Properties predicted by machine learning for known or invented materials

With ML-DFT-r2SCAN, we obtain for Al4PdCa (P1, #1) a plasma frequency of 3.94 eV.
Calculations on TaCrTe2Pt7Au2 (I4/mmm, #139) with ML-DFT-r2SCAN yield a plasma frequency of 3.64 eV.